FeNiCoGe in F-43m, No. 216 by ML-DFT (r2SCAN) => colour parameter L* 77.2
iron(II) chromate in I41md, No. 109 by ML-DFT (r2SCAN) => colour parameter L* 58.7
SrU3Se4 in P63/mmc, No. 194 by ML-r2SCAN+rVV10 => colour parameter L* 60.7
YZnZrCo2 in I-4m2, No. 119 by ML-DFT (r2SCAN) => colour parameter L* 79.7
SrIn7Sn4 in P-1, No. 2 by ML-DFT (r2SCAN) => colour parameter L* 89.9
LaYNbGaAu2 in P-3m1 by ML-DFT (r2SCAN) => colour parameter L* 78.5
Sn3Ru2P3 in Cmcm, No. 63 by ML-DFT (r2SCAN) => colour parameter L* 74.7
Hf5Ni2Ir in P63/mmc by ML-DFT (r2SCAN) => colour parameter L* 77.3